Crystal, Symmetry, Case, Functional, Remark, Result
Tm3Al2, P42/mnm, "Al and Tm on each other's sites, charge: 0", ML-r²SCAN, -, E_f (close antisite pair) 1.93 eV
"Pna21 LiB3O5(210) on Pnma NdBO3(100), fit 2", -, -, ML-r2SCAN+rVV10, this method failed a lab check, interfacial work of separation 1.35 J/m^2
amorphous Be70Y30 oxide, -, -, ML-r²SCAN, a learned potential made the glass, formation energy -3.17 eV per atom
"trigonal Te(10-10)/cubic CaF2(111) stack, lattice match 3", -, -, ML-r2SCAN+rVV10, this method failed a lab check, interfacial work of separation 0.22 J/m^2
Ba3CuTi2O8, "C2/m, monoclinic", -, ML-GW (G₀W₀@r2SCAN), -, predicted Eg 3.11 eV
TlSc4N3, P63/mmc, -, ML-r²SCAN, -, E_f -1.75 eV per atom
cadmium peroxide (CdO2), "Pnma, orthorhombic", -, ML-r2SCAN+U, -, E_f -0.65 eV per atom
FrSnSe2S, "P-1, triclinic", -, ML-r2SCAN+rVV10, -, shear modulus G 8.5 GPa
In2TaB3, "Cmcm, orthorhombic", (023)-oriented surface, ML-r²SCAN, -, E_vac − EF 4.24 eV
Ba8Ca23TiO32, "P4/mmm, tetragonal", -, ML-PBE0, -, predicted Eg 2.09 eV
YGa/diamond(110) Schottky junction, -, -, ML-r2SCAN with HSE06 band edges, this method failed a lab check, ΦBn 4.18 eV
GeInTlSe4, P-1, -, ML-HSEsol, -, predicted Eg 2.05 eV